Approximate values: calculated results with some random noise added.

The approximate HSE06 hybrid DFT value of the transfer energy from bulk Si to bulk Ge for Tl in place of Ge or Si at the interface of Ge on Si(110) (1.59×10¹⁴ per cm²) is -0.35 eV.
Evaluating the solute energy within Al0.5Ga0.5As referenced to that within GaAs for Se_As at the Al0.5Ga0.5As/GaAs(001) interface (1.56×10¹⁴ per cm²) with approximate r2SCAN meta-GGA gives -0.1 eV.
If approximate HSE06 hybrid DFT is used for Bi in place of Ge or Si at the interface of Ge on Si(111) (1.95×10¹⁴ per cm²), the resulting transfer energy from bulk Si to bulk Ge is about 0.19 eV.
We consider N in place of Ge or Si at the interface of Si0.5Ge0.5 on Si(111) (1.95×10¹⁴ per cm²) (remark: another sort of site lies lower; the alloy is an ordered stand-in), for which the approximate r2SCAN meta-GGA impurity energy in bulk Si0.5Ge0.5 relative to bulk silicon is about 0.09 eV.
For Zn in place of Ge or Si at the interface of Ge on Si(001) (1.69×10¹⁴ per cm²), approximate r2SCAN meta-GGA gives the transfer energy from bulk Si to bulk Ge as -0.95 eV.
Approximate r2SCAN meta-GGA | Zn substituting for Al, Ga or In at the In0.5Al0.5P/In0.5Ga0.5P(001) interface (1.55×10¹⁴ per cm²) | solute energy within In0.5Al0.5P referenced to that within In0.5Ga0.5P | about 0.18 eV
The approximate HSE06 hybrid DFT functional places the transfer energy from bulk Si to bulk Ge for sulfur substituted for germanium or silicon at the interface of Ge grown on Si(001) (1.69×10¹⁴ per cm²) at 0.0 eV.
